SrGd₃YSi₃O₁₃(10-10) in P6₃, No. 173 by ML-DFT-r2SCAN → surface energy 1.29 J/m^2
Dy₂NBr₃(100) in Pbcn, No. 60 by ML-r2SCAN+rVV10 → surface energy 0.26 J/m^2
BaLa₈In₃Ga₁₆Pt₁₂(001) in C2/m, No. 12 by ML-DFT-r2SCAN → surface energy 0.78 J/m^2
Fr₂SbH(110) in I4mm, No. 107 by ML-r2SCAN+rVV10 → surface energy 0.20 J/m^2
RaSb₂F₁₂(001) in C2, No. 5 by ML-DFT-r2SCAN → surface energy 0.12 J/m^2
AlGa3Sb4 in Pmn21, (110) surface by ML-DFT-r2SCAN → surface energy 0.51 J/m^2
Pd5Hf2B13 in Pm, (001) surface by ML-DFT-r2SCAN → surface energy 1.53 J/m^2
magnesium germanium phosphide (MgGeP₂) in P-4m2, No. 115, (110)-oriented surface by ML-DFT-r2SCAN → surface energy 0.74 J/m^2
Sc₂IrNi₃(0001) in P6₃/mmc, No. 194 by ML-DFT-r2SCAN → surface energy 2.05 J/m^2
InAlO₃(11-20) in P6₃22, No. 182 by ML-DFT-r2SCAN → surface energy 1.43 J/m^2
CaCr₂In₇(103) in I4/mmm, No. 139 by ML-r2SCAN+rVV10 → surface energy 0.93 J/m^2
PdAu6Zn in I4/mmm, (101) surface by ML-DFT-r2SCAN → surface energy 1.09 J/m^2